Machine-learning estimates, not calculations

Mn occupying one La site adjacent to the N_O substitutional defect in hexagonal La2O3 was studied in estimated HSE06 (remark: shallow levels aren't counted), where its transition level above valence band (-3/-4) equals 5.23 eV.